Surrogate-model predictions

- 4H-SiC, 1NN complex of a vacant C site with substitutional Y on the Si site: ML-estimated HSE06 (remark: shallow levels aren't counted) 0/-1 level, VBM-referenced 2.03 eV
- Hf0.5Zr0.5O2 in hafnia's polar orthorhombic form, with Hf and Zr in alternate (001) planes, Zn on the Zr sublattice directly beside one Al atom in place of a host Zr atom: ML-predicted HSE06 (remark: shallow levels aren't counted) transition level above valence band (-3/-5) 5.52 eV
- theta-Al2O3 (C2/m), complex of a Ga_Al substitution and tungsten replacing an aluminum atom: ML-HSE06 (remark: shallow levels aren't counted) thermodynamic +1/0 level above the valence band 4.48 eV
- diamond, chlorine in place of one carbon atom next to phosphorus in place of one carbon atom: estimated HSE06 (remark: shallow levels aren't counted) transition level for +3/+2 relative to the VBM 1.14 eV
- wurtzite GaN, extra, interstitial fluorine atom beside an extra, interstitial cobalt atom: surrogate HSE06 (remark: shallow levels aren't counted) +2/+1 level, VBM-referenced 0.61 eV